Output of a DFT surrogate for materials that may not exist (not simulated directly)

Calculations on Ni3CoAl2F15 in P-1 (at 300 K) with ML-r2SCAN yield a lattice thermal conductivity κ_pure of isotopically pure material of 6.3 W/m·K.
With ML-r²SCAN+rVV10, we obtain for the Sr(111)/Pd2Si(0001) (Fe2P type) interface (remark: this method failed a lab check) an interfacial work of separation of 2.20 J m-2.
With ML-r2SCAN, we obtain for O dissolved in Ag at 600 K a free energy of solute segregation to grain boundaries of -0.36 eV.
Calculations on the (11-20) surface of Ni3TaTiSn3 in P-6c2 with ML-r2SCAN yield a γ_surf of 1.42 J m-2.
With ML-r2SCAN, we obtain for the (112) surface of V2SiO4 in Pnma (from the bulk band edges) a valence band maximum below the vacuum level of 3.94 eV.
With ML-HSE06, we obtain for MgBeS2 in Pmn21 a high-frequency dielectric constant of 4.33.
Calculations on Na4SiSe4 in P-421c with ML-HSE06 yield a predicted band gap of 3.23 eV.
Calculations on ScMn6Ga6 in Immm with ML-r2SCAN (remark: without LO-TO splitting) yield a maximum zone-center phonon frequency (no LO-TO splitting) of 279 cm^-1.